Estimates for ideal, clean interfaces

| Compound | Method | Work of separation per unit area [J/m^2] |
|---|---|---|
| pyrite-type PdSb₂(111)/α-Ti₃AlC₂(0001) interface | ML-estimated r2SCAN+rVV10 | 3.37 |
| I-42d CdSnP2(101) on Pm-3m BaSnO3(110) | ML-estimated r2SCAN+rVV10 | 1.19 |